Neural-network predictions for known or invented materials:

When In0.3125Al0.6875As/AlAs0.25Sb0.75 on InP(001) is calculated with ML-HSE06 + SOC (remark: this method failed a lab check), the valence band offset Ev(In0.3125Al0.6875As) − Ev(AlAs0.25Sb0.75) is -0.57 eV.

We ran ML-HSE06 + SOC on the AlP0.125As0.875/Ga0.25In0.75P interface on a (001) GaAs substrate (remark: this method failed a lab check) and found that its valence band offset Ev(AlAs0.875P0.125) − Ev(In0.75Ga0.25P) is -0.21 eV.

We ran ML-HSE06 + SOC on AlAs0.0625P0.9375/Al0.25Ga0.75P on Al0.8125Ga0.1875P(001) (remark: this method failed a lab check) and found that its valence band offset Ev(AlAs0.0625P0.9375) − Ev(Al0.25Ga0.75P) is -0.40 eV.

When the In0.375Ga0.625As0.8125Sb0.1875/Ga0.375In0.625P interface on a (110) GaAs substrate is calculated with ML-HSE06 + SOC (remark: this method failed a lab check), the valence band offset Ev(In0.375Ga0.625As0.8125Sb0.1875) − Ev(In0.625Ga0.375P) is 0.88 eV.

We ran ML-HSE06 + SOC on the Mg0.625Hg0.375Te/Hg0.1875Cd0.8125S0.4375Te0.5625 interface on a (001) Cd0.3125Mg0.6875S0.1875Te0.8125 substrate (remark: this method failed a lab check) and found that its valence band offset Ev(Hg0.375Mg0.625Te) − Ev(Hg0.1875Cd0.8125S0.4375Te0.5625) is 0.07 eV.

We ran ML-HSE06 + SOC on the CdS/In0.4375Al0.3125Ga0.25As interface on a (001) InP substrate (remark: this method failed a lab check) and found that its valence band offset Ev(CdS) − Ev(In0.4375Al0.3125Ga0.25As) is -1.25 eV.

When the InN/In0.125Al0.75Ga0.125N interface on a (0001) Al0.625Ga0.375N substrate is calculated with ML-HSE06 + SOC (remark: this method failed a lab check), the valence band offset Ev(InN) − Ev(In0.125Al0.75Ga0.125N) is 1.23 eV.

When the Si0.59375Ge0.28125Sn0.125/Ge0.40625Si0.59375 interface on a (001) Ge0.9Sn0.1 substrate is calculated with ML-HSE06 + SOC (remark: this method failed a lab check), the valence band offset Ev(Si0.59375Ge0.28125Sn0.125) − Ev(Si0.59375Ge0.40625) is 0.00 eV.

We ran ML-HSE06 + SOC on In0.5Ga0.5Sb/In0.8125Ga0.1875Sb on InSb(110) (remark: this method failed a lab check) and found that its valence band offset Ev(In0.5Ga0.5Sb) − Ev(In0.8125Ga0.1875Sb) is 0.07 eV.

We ran ML-HSE06 + SOC on In0.3125Ga0.6875P/In0.4375Al0.5Ga0.0625As on GaAs(001) (remark: this method failed a lab check) and found that its valence band offset Ev(In0.3125Ga0.6875P) − Ev(In0.4375Al0.5Ga0.0625As) is -0.29 eV.

When the Ga0.5625In0.4375As/Al0.625Ga0.375As0.6875Sb0.3125 interface on a (001) GaSb substrate is calculated with ML-HSE06 + SOC (remark: this method failed a lab check), the valence band offset Ev(In0.4375Ga0.5625As) − Ev(Al0.625Ga0.375As0.6875Sb0.3125) is 0.02 eV.

We ran ML-HSE06 + SOC on In0.8125Al0.1875As/GaAs0.875Sb0.125 on InP(001) (remark: this method failed a lab check) and found that its valence band offset Ev(In0.8125Al0.1875As) − Ev(GaAs0.875Sb0.125) is -0.27 eV.

We ran ML-HSE06 + SOC on the AlP/Ga0.8125In0.1875P interface on a (001) In0.1875Ga0.8125P substrate (remark: this method failed a lab check) and found that its valence band offset Ev(AlP) − Ev(In0.1875Ga0.8125P) is -0.57 eV.

We ran ML-HSE06 + SOC on the InSb0.125As0.875/In0.3125Ga0.6875As0.25Sb0.75 interface on a (001) GaSb substrate (remark: this method failed a lab check) and found that its valence band offset Ev(InAs0.875Sb0.125) − Ev(In0.3125Ga0.6875As0.25Sb0.75) is -0.36 eV.

We ran ML-HSE06 + SOC on In0.5Ga0.5P/Zn0.9375Mg0.0625S0.3125Se0.6875 on GaAs(001) (remark: this method failed a lab check) and found that its valence band offset Ev(In0.5Ga0.5P) − Ev(Zn0.9375Mg0.0625S0.3125Se0.6875) is 0.57 eV.

We ran ML-HSE06 + SOC on Al0.125Ga0.875As/GaAs0.875P0.125 on AlAs0.875P0.125(001) (remark: this method failed a lab check) and found that its valence band offset Ev(Al0.125Ga0.875As) − Ev(GaAs0.875P0.125) is -0.02 eV.

We ran ML-HSE06 + SOC on the GaSb0.9375As0.0625/In0.0625Ga0.9375As0.125Sb0.875 interface on a (001) AlAs substrate (remark: this method failed a lab check) and found that its valence band offset Ev(GaAs0.0625Sb0.9375) − Ev(In0.0625Ga0.9375As0.125Sb0.875) is 0.03 eV.

We ran ML-HSE06 + SOC on the Ga0.75In0.25As/GaP0.375As0.625 interface on a (001) Al0.4375Ga0.5625As substrate (remark: this method failed a lab check) and found that its valence band offset Ev(In0.25Ga0.75As) − Ev(GaAs0.625P0.375) is 0.21 eV.

We ran ML-HSE06 + SOC on the In0.5625Al0.4375As/GaSb0.5As0.5 interface on a (110) In0.5625Ga0.4375P substrate (remark: this method failed a lab check) and found that its valence band offset Ev(Al0.4375In0.5625As) − Ev(GaAs0.5Sb0.5) is -0.64 eV.

When Si0.09375Ge0.875Sn0.03125/Si0.34375Ge0.65625 on Si0.25Ge0.75(001) is calculated with ML-HSE06 + SOC (remark: this method failed a lab check), the valence band offset Ev(Si0.09375Ge0.875Sn0.03125) − Ev(Si0.34375Ge0.65625) is 0.30 eV.

We ran ML-HSE06 + SOC on the In0.3125Ga0.6875As0.0625Sb0.9375/Al0.375Ga0.625As0.9375Sb0.0625 interface on a (001) InP substrate (remark: this method failed a lab check) and found that its valence band offset Ev(In0.3125Ga0.6875As0.0625Sb0.9375) − Ev(Al0.375Ga0.625As0.9375Sb0.0625) is 0.90 eV.

When CdSe/MgSe0.4375Te0.5625 on ZnTe(001) is calculated with ML-HSE06 + SOC (remark: this method failed a lab check), the valence band offset Ev(CdSe) − Ev(MgSe0.4375Te0.5625) is -0.06 eV.

We ran ML-HSE06 + SOC on AlAs/In0.25Ga0.75As0.625P0.375 on GaAs(001) (remark: this method failed a lab check) and found that its valence band offset Ev(AlAs) − Ev(In0.25Ga0.75As0.625P0.375) is -0.46 eV.

When the InAs/Ga0.125Al0.875Sb interface on a (110) InP substrate is calculated with ML-HSE06 + SOC (remark: this method failed a lab check), the valence band offset Ev(InAs) − Ev(Al0.875Ga0.125Sb) is -0.36 eV.

We ran ML-HSE06 + SOC on the CdTe0.6875Se0.3125/InAs0.4375P0.375Sb0.1875 interface on a (001) Al0.5625Ga0.4375Sb substrate (remark: this method failed a lab check) and found that its valence band offset Ev(CdSe0.3125Te0.6875) − Ev(InAs0.4375P0.375Sb0.1875) is -0.17 eV.

When In0.875Al0.125P/Al0.25Ga0.75As0.625Sb0.375 on InP(001) is calculated with ML-HSE06 + SOC (remark: this method failed a lab check), the valence band offset Ev(In0.875Al0.125P) − Ev(Al0.25Ga0.75As0.625Sb0.375) is -0.72 eV.

We ran ML-HSE06 + SOC on the Si/GaAs interface on a (110) GaAs substrate (remark: this method failed a lab check) and found that its valence band offset Ev(Si) − Ev(GaAs) is -0.06 eV.

When the GaAs0.0625P0.8125Sb0.125/Mg0.5Zn0.5Se interface on a (001) GaAs substrate is calculated with ML-HSE06 + SOC (remark: this method failed a lab check), the valence band offset Ev(GaAs0.0625P0.8125Sb0.125) − Ev(Zn0.5Mg0.5Se) is 1.27 eV.

When Hg0.6875Mg0.3125Se/In0.375Al0.625As0.375Sb0.625 on CdS0.125Se0.875(001) is calculated with ML-HSE06 + SOC (remark: this method failed a lab check), the valence band offset Ev(Hg0.6875Mg0.3125Se) − Ev(In0.375Al0.625As0.375Sb0.625) is -0.77 eV.

We ran ML-HSE06 + SOC on the AlAs/Zn0.3125Cd0.25Mg0.4375S interface on a (001) GaSb substrate (remark: this method failed a lab check) and found that its valence band offset Ev(AlAs) − Ev(Zn0.3125Cd0.25Mg0.4375S) is 1.30 eV.

We ran ML-HSE06 + SOC on Al0.1875Ga0.8125N/ZnO on AlN(0001) (remark: this method failed a lab check) and found that its valence band offset Ev(Al0.1875Ga0.8125N) − Ev(ZnO) is -0.27 eV.

When the In0.4375Al0.375Ga0.1875As/Ga0.375In0.625P interface on a (110) GaAs substrate is calculated with ML-HSE06 + SOC (remark: this method failed a lab check), the valence band offset Ev(In0.4375Al0.375Ga0.1875As) − Ev(In0.625Ga0.375P) is 0.39 eV.